A fitted model's guesses for materials that may not exist (not calculations).

According to ML-r²SCAN, orthorhombic YAgZrS₄ [No. 74] has a predicted bandgap of 0.91 eV.
According to ML-r²SCAN, triclinic Ag₂AlSbS₄ [No. 1] has a predicted bandgap of 1.59 eV.
According to ML-r²SCAN, monoclinic Tb₂RhGaSb₂ [No. 6] (remark: 4f levels left out) has a predicted bandgap of 0.00 eV.
According to ML-r²SCAN, rhombohedral CePdCu₄ [No. 160] has a predicted bandgap of 0.00 eV.
According to ML-r²SCAN+rVV10, PbFCl-type barium hydride bromide has a predicted bandgap of 3.57 eV.
According to ML-r²SCAN+U, tetragonal SrMnSi₄O₁₀ [No. 130] has a predicted bandgap of 3.51 eV.
According to ML-r²SCAN, tetragonal Ca₃Sn₂N₂ [No. 139] has a predicted bandgap of 0.00 eV.
According to ML-r²SCAN, tetragonal Hf₄B₂C₃ [No. 113] has a predicted bandgap of 0.00 eV.